# Neural-network predictions for possibly hypothetical materials

fcc elemental silver, dilute Cl impurity by ML-DFT (r2SCAN) -> heat of solution with respect to the pure elemental solute 0.40 eV
rhombohedral bismuth (Bi) in R-3m, #166, dilute Ca impurity by ML-r2SCAN+rVV10 -> heat of solution with respect to the pure elemental solute -0.98 eV
cubic palladium (Pd) in Im-3m, #229, dilute Ga impurity by ML-DFT (r2SCAN) -> heat of solution with respect to the pure elemental solute -2.04 eV
tetragonal beryllium (Be) in I4/mmm, #139, dilute Al impurity by ML-DFT (r2SCAN) -> heat of solution with respect to the pure elemental solute 0.71 eV